Compound	Method	Remark	Result
Ge22Y7.4Ta4.4O66.2 glass	ML-HSE06	a learned potential made the glass	predicted band gap including tail states 4.8 eV
GeAsSe glass (atomic ratio Ge:As:Se = 13:11:76)	ML-HSE06	a learned potential made the glass	predicted bandgap energy with band tails omitted 2.3 eV
amorphous Si19Te21Se60	ML-r2SCAN+D3	a learned potential made the glass	predicted bandgap energy with band tails omitted 1.6 eV
amorphous As59Mg41 oxide	ML-HSE06	a learned potential made the glass	predicted band gap including tail states 4.5 eV
amorphous Si25Te75	ML-HSE06	a learned potential made the glass	predicted bandgap energy with band tails omitted 1.7 eV
Sc17.8Ta15.8O66.3 glass	ML-r2SCAN	a learned potential made the glass	predicted band gap including tail states 3.8 eV
amorphous Ge33Si8As15Te27Se17	ML-HSE06	a learned potential made the glass	predicted bandgap energy with band tails omitted 1.5 eV
GeSiSbSe glass (atomic ratio Ge:Si:Sb:Se = 9:7:23:61)	ML-HSE06	a learned potential made the glass	predicted bandgap energy with band tails omitted 2.2 eV
Sr18.4Si8.6Al8.2Ti5.7O59.2 glass	ML-HSE06	a learned potential made the glass	predicted band gap including tail states 4.9 eV
La22Al14.4Sc3.6O60 glass	ML-r2SCAN	a learned potential made the glass	predicted band gap including tail states 4.0 eV
Sr16.5Ta12.5Si7.7O63.2 glass	ML-r2SCAN	a learned potential made the glass	predicted band gap including tail states 4.1 eV
Si–La–O–N glass (22.4 at.% Si, 17.6 at.% La, 37.2 at.% O and 22.8 at.% N)	ML-r2SCAN	a learned potential made the glass	predicted band gap including tail states 3.2 eV
amorphous As96Sr4 oxide	ML-r2SCAN	a learned potential made the glass	predicted band gap including tail states 3.1 eV
amorphous Si59Sc26La15 oxide	ML-HSE06	a learned potential made the glass	predicted band gap including tail states 5.7 eV
amorphous As59Al41 oxynitride with 28% N	ML-r2SCAN	a learned potential made the glass	predicted band gap including tail states 2.7 eV
GeSeS glass (atomic ratio Ge:Se:S = 18:65:17)	ML-HSE06	a learned potential made the glass	predicted bandgap energy with band tails omitted 2.5 eV
Te3S7 glass	ML-HSE06	a learned potential made the glass	predicted bandgap energy with band tails omitted 1.9 eV
Si22.2Ta9.5O68.3 glass	ML-HSE06	a learned potential made the glass	predicted band gap including tail states 5.3 eV
GeSiTe glass (atomic ratio Ge:Si:Te = 30:8:62)	ML-HSE06	a learned potential made the glass	predicted bandgap energy with band tails omitted 1.3 eV
amorphous Sr51Si49 oxynitride with 23% N	ML-HSE06	a learned potential made the glass	predicted band gap including tail states 3.9 eV
Si26.4Al4.9Sc3.5O65.3 glass	ML-HSE06	a learned potential made the glass	predicted band gap including tail states 5.8 eV
Si17.9Mg12.9Y8.2O61 glass	ML-HSE06	a learned potential made the glass	predicted band gap including tail states 5.6 eV
amorphous As48Ti36Ta16 oxide	ML-r2SCAN	a learned potential made the glass	predicted band gap including tail states 3.1 eV
La–Mg–Ta–O–N glass (23 at.% La, 14.6 at.% Mg, 6.6 at.% Ta, 35.7 at.% O and 20.1 at.% N)	ML-r2SCAN	a learned potential made the glass	predicted band gap including tail states 2.6 eV
GeAsS glass (atomic ratio Ge:As:S = 16:19:65)	ML-HSE06	a learned potential made the glass	predicted bandgap energy with band tails omitted 3.0 eV
Si14.9Al13.5Ti7.1O64.4 glass	ML-r2SCAN	a learned potential made the glass	predicted band gap including tail states 3.1 eV
amorphous Ge23Se47Te30	ML-r2SCAN+D3	a learned potential made the glass	predicted bandgap energy with band tails omitted 1.3 eV
GeSbSe glass (atomic ratio Ge:Sb:Se = 5:44:51)	ML-r2SCAN+D3	a learned potential made the glass	predicted bandgap energy with band tails omitted 1.3 eV
GeTeSe glass (atomic ratio Ge:Te:Se = 45:15:40)	ML-HSE06	a learned potential made the glass	predicted bandgap energy with band tails omitted 1.7 eV
amorphous Sb74La26 oxide	ML-HSE06	a learned potential made the glass	predicted band gap including tail states 3.9 eV
Si–Mg–La–O–N glass (24 at.% Si, 12.8 at.% Mg, 1.9 at.% La, 56.4 at.% O and 4.9 at.% N)	ML-r2SCAN	a learned potential made the glass	predicted band gap including tail states 3.8 eV
Si–Ti–Y–O–N glass (29.4 at.% Si, 5 at.% Ti, 1.4 at.% Y, 50.7 at.% O and 13.5 at.% N)	ML-r2SCAN	a learned potential made the glass	predicted band gap including tail states 2.2 eV